These calculated values have been blurred a little, so none is exact

approximate HSE06 run on monoclinic HfO2, 1NN complex of the Sc_Hf substitutional defect with substitutional Ba on the Hf site (remark: the host may rearrange around Ba_Hf–Sc_Hf(0); the host may rearrange around Ba_Hf(+1); a lower state of Ba_Hf(+1) may be missing; the host may rearrange around Sc_Hf(+1)) finished: binding energy evaluated at the host's own trapped hole's level = 0.63 eV